Machine-learning estimates, not calculations

{"compound": "P6/mmm BaAg5(11-21) on P21/c Bi2O3(010)", "method": "estimated r²SCAN+rVV10", "remark": "this method failed a lab check: work of separation", "work of separation [J/m²]": 0.78}